# Estimates from a network trained on simulations for real and hypothetical materials (not simulated directly)

We ran ML-DFT (r2SCAN) on the (712̄) face of Nd₂O₇Sn₂ (space group Cm) (remark: 4f levels left out) and found that its ionization energy is 6.0 eV.
When the (001) face of Ga₃LiSb₂Te₂ (space group P4̄m2) is calculated with ML-r2SCAN+rVV10, the ionization energy is 3.9 eV.
We ran ML-r2SCAN+U on the (101̄1) face of O₂₁Sb₂Sc₁₂ (space group R3m) and found that its ionization energy is 5.6 eV.
When the (001) surface of K2LiAs (space group Cmme) is calculated with ML-r2SCAN+rVV10, the ionization energy is 1.9 eV.